* Y₃Al₁₀V₁₅Sn (P6₃/mmc, hexagonal): ML-r2SCAN meta-GGA mean linear thermal expansion at 300 K 9.7 ppm/K
* Lu₃Hf₁₂ScC₁₆ (Cmmm, orthorhombic): ML-r²SCAN+rVV10, quasi-harmonic to first order mean linear thermal expansion at 300 K by r2SCAN 6.0 10⁻⁶/K
* Sc4N3 (I-43d): ML-r²SCAN, quasi-harmonic to first order mean linear thermal expansion at 300 K by r2SCAN 8.3 10⁻⁶/K
* MgPd₆Te (P4/mmm, tetragonal): ML-r2SCAN meta-GGA mean linear thermal expansion at 300 K 14.6 ppm/K
* LuAg (Pm-3m): ML-r²SCAN, quasi-harmonic to first order mean linear thermal expansion at 300 K by r2SCAN 13.8 10⁻⁶/K
* Y6Al3Cr4NiS20 (P-1): ML-r²SCAN, quasi-harmonic to first order mean linear thermal expansion at 300 K by r2SCAN 9.7 10⁻⁶/K
* Al₃TiSb₄ (Pm3̄m, cubic): ML-r2SCAN meta-GGA mean linear thermal expansion at 300 K 14.7 ppm/K
* Zr2Cu17 (R-3m): ML-r²SCAN, quasi-harmonic to first order mean linear thermal expansion at 300 K by r2SCAN 13.8 10⁻⁶/K
* Cs₅BiHfO₃ (Cmc2₁, orthorhombic): ML-r²SCAN, quasi-harmonic to first order mean linear thermal expansion at 300 K by r2SCAN 24.7 10⁻⁶/K
* Hf₃WO₃ (P4₂/mnm, tetragonal): ML-r²SCAN+U mean linear thermal expansion at 300 K 6.0 ppm/K
* CsK₇Sn₇SeS₁₁ (Pc, monoclinic): ML-r²SCAN, quasi-harmonic to first order mean linear thermal expansion at 300 K by r2SCAN 26.0 10⁻⁶/K
* Rb₂GaAs₂ (P2₁/c, monoclinic): ML-r2SCAN meta-GGA mean linear thermal expansion at 300 K 23.9 ppm/K
* BaGeN2 (I-42d): ML-r²SCAN+rVV10, quasi-harmonic to first order mean linear thermal expansion at 300 K by r2SCAN 8.2 10⁻⁶/K
* YSn₂Ge (Cmcm, orthorhombic): ML-r2SCAN meta-GGA mean linear thermal expansion at 300 K 15.7 ppm/K
* Li₇Lu₂BiPb₄O₁₃ (Fmm2, orthorhombic): ML-r²SCAN, quasi-harmonic to first order mean linear thermal expansion at 300 K by r2SCAN 12.5 10⁻⁶/K
* Mg₂Ni₂Si (Fdd2, orthorhombic): ML-r²SCAN, quasi-harmonic to first order mean linear thermal expansion at 300 K by r2SCAN 13.8 10⁻⁶/K